Approximate values from a learned model:

When monoclinic LiSm(CN₂)₂ [P2₁/m] is calculated with ML-r²SCAN, the hole polaron binding is 171 meV. When monoclinic BaMg₃SnN₄ [Cm] is calculated with ML-r²SCAN, the hole polaron binding is 146 meV.